Learned estimates of DFT results for known or invented materials:

crystal	functional	interface energy [J/m²]
Er5Ga3/diamond(100) stack	ML-DFT-r2SCAN	3.10
HfNi2Ga/AlSb(001) stack	ML-DFT-r2SCAN	0.62
ScZn on Ge(110)	ML-DFT-r2SCAN	-0.72
AuSn/InAs(110) stack	ML-DFT-r2SCAN	0.55
InP3/AlGaN2(0001) stack	ML-DFT-r2SCAN	1.46
Y5Ge3/Cd2SeTe(001) stack	ML-DFT-r2SCAN	-1.30
TiIr3/AlGaAs2(001) stack	ML-DFT-r2SCAN	0.80
PdSi on GaN(10-10)	ML-DFT-r2SCAN	1.12
ScRh/3C-SiC(100) stack	ML-DFT-r2SCAN	1.32
Y3Si5/β-Ga2O3(100) stack	ML-DFT-r2SCAN	-3.40
ScGa3 on AlN(10-10)	ML-DFT-r2SCAN	1.51
Ni4B3/ZnTe(001) stack	ML-DFT-r2SCAN	1.42
Nb6C5/InGaAs2(110) stack	ML-DFT-r2SCAN	1.16
Er3Si5/c-BN(001) stack	ML-DFT-r2SCAN	2.86
TaS2/Si(100) stack, with B segregation	ML-DFT-r2SCAN	0.69
ScRh3/InGaAs2(110) stack	ML-DFT-r2SCAN	-0.02
TiC/InAs(100) stack	ML-DFT-r2SCAN	0.86
ZrRu/3C-SiC(100) stack	ML-DFT-r2SCAN	1.55
YB12/Si(111) stack	ML-DFT-r2SCAN	1.40
CaGe2/β-Ga2O3(010) stack	ML-DFT-r2SCAN	-0.73
PtSi on GaN(0001)	ML-DFT-r2SCAN	1.01
Sc/InGaP2(001) stack	ML-DFT-r2SCAN	-3.42
TiNi/InAlAs2(110) stack	ML-DFT-r2SCAN	0.33
WNi4/3C-SiC(100) stack	ML-DFT-r2SCAN	1.26